1. ordered Mg0.5Zn0.5Te [Pmc2_1], migration of the magnesium vacancy, ion charge: 2, path: the easiest: ML-r²SCAN+rVV10 on a learned potential's paths migration energy ΔEm 0.78 eV